Estimates from a network trained on simulations for known or invented materials (not simulated directly):

[ML-r2SCAN+rVV10] Sr2Bi2Se5 (Pnma): isotopically pure average lattice thermal conductivity at 300 K (r2SCAN, BTE) = 1.07 W m⁻¹ K⁻¹
[ML-r2SCAN+rVV10 with HSE06 band edges] zirconium germanate (001)/sodium bromide (110) heterointerface: valence band offset Ev(film) − Ev(substrate) = -1.36 eV
[ML-r2SCAN on a learned potential's paths] Al2InP3O12 (Cmcm), indium vacancy (V_In) diffusion, ion charge: 3, path: the easiest: migration barrier = 2.22 eV
[ML-r²SCAN] copper (Cu), isolated Mn solute atom: enthalpy of solution from the pure element = 0.16 eV
[ML-r²SCAN] Zr3Te4S2 (P3m1): electron-phonon resistivity at 300 K = 96 μΩ cm
[ML-r²SCAN] Ga3Al5O12 (P-1): bulk modulus = 201 GPa
[ML-r²SCAN] Na3NbSeO6 (P21/m): shear modulus μ = 30.1 GPa
[ML-r2SCAN+rVV10 with HSE06 band edges] R-3c Al2O3(01-12) on Imm2 SrSi6N8(100): valence band offset Ev(film) − Ev(substrate) = -2.07 eV
[ML-r²SCAN] La3Ni2Ge4 (C2/m): bulk modulus = 87 GPa
[ML-r2SCAN+rVV10] TcO3I (2L) (remark: this method failed a lab check): W_sep = 0.267 J m-2
[ML-r2SCAN+D3] amorphous Ge17Si33Te27Se23 (remark: a learned potential made the glass): E_form = -0.06 eV/atom
[ML-r²SCAN] Ga8BiAs7 (F-43m): αV/3 at 300 K = 7.1 ×10⁻⁶ K⁻¹
[ML-r2SCAN+rVV10] a-Nb2O5-Al2O3 (34 mol% Al2O3, balance Nb2O5) (remark: a learned potential made the glass): Young's modulus of elasticity = 83 GPa
[ML-r2SCAN+rVV10 with HSE06 band edges] YIr2(111) contact on molybdenum diselenide (0001) (remark: this method failed a lab check): Schottky barrier Φn = 0.48 eV
[ML-HSE06+SOC] junction between Ge0.875Sn0.125 and Si0.5625Ge0.34375Sn0.09375, strained to Si0.875Sn0.125 (001) (remark: this method failed a lab check): valence band offset Ev(first layer) − Ev(second layer) = 0.61 eV
[ML-r²SCAN] Sc4InAl (P-6m2), Sc and In on each other's sites, charge: 0: formation energy of a close antisite pair = 1.43 eV
[ML-r²SCAN] VRh2Cu (Pmmn): predicted VBM–CBM gap = 0.00 eV
[an ML model of a learned potential] a-Si0.57La0.37Sr0.06OxNy (N/(N+O) = 0.2): dens. = 4.33 g/cm3
[ML-r2SCAN+rVV10] nickel carbide (10-14)/ScNiBi(110) stack (remark: this method failed a lab check): ideal work of separation = 3.15 J m-2
[ML-r2SCAN+rVV10] Ba3CrSe5 (P63/mcm), (11-22) surface: ionisation energy = 3.52 eV
[ML-r²SCAN] yttrium scandate (YScO3) (P63/mmc): bulk modulus = 167 GPa
[ML-r²SCAN] amorphous Hf59Zr23Al18 oxynitride with 79% N (remark: a learned potential made the glass): static dielectric constant = 24.8
[ML-r2SCAN+rVV10] amorphous Al51Ga26Hf23 oxide (remark: a learned potential made the glass): dens. = 5.46 g/cm3
[ML-r2SCAN with HSE06 band edges] ZrZn on AlAs(001) (remark: this method failed a lab check): Schottky barrier Φn = 0.70 eV
[an ML model of the study of adsorption in HSE06 (starting from r2SCAN's structures)] Y4Al8Zn3Ga3Cu2 (P21/m), (0 0 1) facet: Ead of S using HSE06 = -2.15 eV
[ML-r2SCAN with HSE06's shift] amorphous Y87Al7P6 oxide (remark: a learned potential made the glass; this method failed a lab check): predicted E_Tauc = 5.34 eV
[ML-r²SCAN] TiSi on CdZnTe2(001): interfacial energy σ = 0.86 J m-2
[ML-r2SCAN with HSE06's shift] amorphous Zn69Ti31 oxide (remark: a learned potential made the glass; this method failed a lab check): predicted E_Tauc = 3.80 eV
[ML-r2SCAN+rVV10 with HSE06 band edges] nickel disilicide (110) contact on cubic carbon(100) (remark: this method failed a lab check): Schottky barrier Φn = 4.48 eV
[ML-r2SCAN+rVV10] Au(001) on NbB(010) (CrB structure) (remark: this method failed a lab check): ideal work of separation = 3.71 J m-2
[ML-r2SCAN+rVV10] AuIn2(111)/single-layer palladium disulfide junction: work of adhesion W_adh for rigid separation = 0.52 J m-2
[ML-HSE06+SOC] In0.125Al0.1875Ga0.6875Sb/In0.25Al0.75As0.375Sb0.625 on GaSb(001) (remark: this method failed a lab check): valence band offset Ev(first layer) − Ev(second layer) = 0.47 eV